Surrogate-model predictions

We ran ML-predicted r2SCAN+rVV10 on the rhombohedral RbLaO<sub>2</sub>(0001)/cubic Si(111) interface and found that its interfacial work of separation is 0.42 J/m^2.
We ran ML-predicted r2SCAN+rVV10 on the cubic V<sub>3</sub>Si(100)/trigonal Tm<sub>2</sub>O<sub>2</sub>S(0001) interface (remark: this method failed a lab check: work of separation) and found that its interfacial work of separation is 2.29 J/m^2.
We ran ML-predicted r2SCAN+rVV10 on P63/mcm Zr5Al3C(10-10) on Pm-3m ScAl3(110) and found that its interfacial work of separation is 2.55 J/m^2.
When the hexagonal WC(10-10)/TaN(10-10) [P-6m2] interface is calculated with ML-predicted r2SCAN+rVV10, the interfacial work of separation is 3.21 J/m^2.
We ran ML-predicted r2SCAN+rVV10 on the hexagonal Nd(0001)/orthorhombic Ru<sub>5</sub>Si<sub>3</sub>(010) interface and found that its interfacial work of separation is 3.72 J/m^2.
We ran ML-predicted r2SCAN+rVV10 on the orthorhombic SiSe<sub>2</sub>(110)/orthorhombic Ta<sub>3</sub>N<sub>5</sub>(001) interface and found that its interfacial work of separation is 0.4 J/m^2.
When the cubic Nb(110)/trigonal TiSe<sub>2</sub>(0001) interface is calculated with ML-predicted r2SCAN+rVV10, the interfacial work of separation is 2.29 J/m^2.
We ran ML-predicted r2SCAN+rVV10 on the cubic PtSn<sub>2</sub>(111)/rhombohedral RbHoS<sub>2</sub>(0001) interface (remark: this method failed a lab check: work of separation) and found that its interfacial work of separation is 0.33 J/m^2.
We ran ML-predicted r2SCAN+rVV10 on the cubic BaMoO<sub>3</sub>(110)/cubic AlAs(110) interface (remark: this method failed a lab check: work of separation) and found that its interfacial work of separation is 1.68 J/m^2.
When Fm-3m NdSe(100) on R-3c CaCO3(10-14) is calculated with ML-predicted r2SCAN+rVV10 (remark: this method failed a lab check: work of separation), the interfacial work of separation is 0.73 J/m^2.
When the hexagonal MoP(10-11)/tetragonal ZrH<sub>2</sub>(101) interface is calculated with ML-predicted r2SCAN+rVV10, the interfacial work of separation is 3.01 J/m^2.
When the cubic ScPt(110)/hexagonal ZnO(11-20) interface is calculated with ML-predicted r2SCAN+rVV10 (remark: this method failed a lab check: work of separation), the interfacial work of separation is 3.12 J/m^2.
When the cubic ZrRu(100)/cubic BaMoO<sub>3</sub>(110) interface is calculated with ML-predicted r2SCAN+rVV10, the interfacial work of separation is 2.83 J/m^2.
We ran ML-predicted r2SCAN+rVV10 on P-6m2 GaSe(0001) on P-3m1 Ag2BaS2(0001) and found that its interfacial work of separation is 0.4 J/m^2.
We ran ML-predicted r2SCAN+rVV10 on the hexagonal Cd(0001)/hexagonal TaGe<sub>2</sub>(0001) interface and found that its interfacial work of separation is 1.56 J/m^2.
We ran ML-predicted r2SCAN+rVV10 on the orthorhombic Ca<sub>2</sub>Sn(001)/orthorhombic MgNb<sub>2</sub>O<sub>6</sub>(110) interface and found that its interfacial work of separation is 1.92 J/m^2.
We ran ML-predicted r2SCAN+rVV10 on the cubic TmIn<sub>3</sub>(110)/TiSi<sub>2</sub>(001) [Cmcm] interface and found that its interfacial work of separation is 1.86 J/m^2.
When the tetragonal CoGa<sub>3</sub>(100)/tetragonal Ni<sub>3</sub>P(110) interface is calculated with ML-predicted r2SCAN+rVV10, the interfacial work of separation is 2.65 J/m^2.
When the tetragonal NbAs(101)/cubic LaSe(100) interface is calculated with ML-predicted r2SCAN+rVV10, the interfacial work of separation is 2.06 J/m^2.
When Pt(111) bonded to FeB-type HfSi(111) is calculated with ML-predicted r2SCAN+rVV10 (remark: this method has passed no lab check, and failed one on pairs that react), the interfacial work of separation is 4.49 J/m^2.
We ran ML-predicted r2SCAN+rVV10 on the cubic ScPd<sub>3</sub>(110)/tetragonal HgCdTe<sub>2</sub>(100) [zincblende (110)] interface (remark: this method failed a lab check: work of separation) and found that its interfacial work of separation is 1.84 J/m^2.
When the cubic HfRu(110)/tetragonal TiAl<sub>3</sub>(001) interface is calculated with ML-predicted r2SCAN+rVV10, the interfacial work of separation is 3.79 J/m^2.
When the cubic Au(111)/orthorhombic FeP<sub>2</sub>(001) interface is calculated with ML-predicted r2SCAN+rVV10 (remark: this method failed a lab check: work of separation), the interfacial work of separation is 2.17 J/m^2.
We ran ML-predicted r2SCAN+rVV10 on Rh(001) on PbF2(111) (fluorite structure) (remark: this method failed a lab check: a work of adhesion's change between two substrates) and found that its interfacial work of separation is 0.98 J/m^2.